ML estimates for possibly hypothetical materials (not simulated directly)

Crystal; Symmetry; Functional; Limiting efficiency of a 0.5-micrometre-thick solar cell based on the direct absorption spectrum [%]
monoclinic Be3Hf2TiN6; C2/m; ML-r2SCAN shifted to the HSE06 gap; 5.2
Sr3MgZn3B2O10; P21/m; ML-r2SCAN+rVV10 shifted to the HSE06 gap; 0.0
orthorhombic BaBe2(GaO3)2; Fddd; ML-r2SCAN shifted to the HSE06 gap; 0.0
orthorhombic Pr2SnS5; Pbam; ML-r2SCAN shifted to the HSE06 gap; 15.6
orthorhombic KRbAg4Sb2; Pmm2; ML-r2SCAN+rVV10 shifted to the HSE06 gap; 23.1
monoclinic La4Y9Sc3Te24; C2/m; ML-r2SCAN+rVV10 shifted to the HSE06 gap; 17.3
tetragonal RbH2AsO3La; I-4m2; ML-r2SCAN shifted to the HSE06 gap; 0.5
triclinic C16H17NO6; P-1; ML-r2SCAN+rVV10 shifted to the HSE06 gap; 1.3
cubic CeTaN3; Pm-3m; ML-r2SCAN shifted to the HSE06 gap; 25.7
rhombohedral NaCdSCl; R3m; ML-r2SCAN+rVV10 shifted to the HSE06 gap; 2.5
monoclinic Li2Sc3Sn2AsPd; Cc; ML-r2SCAN shifted to the HSE06 gap; 10.7
orthorhombic La2SiF6; Fmmm; ML-r2SCAN+rVV10 shifted to the HSE06 gap; 10.8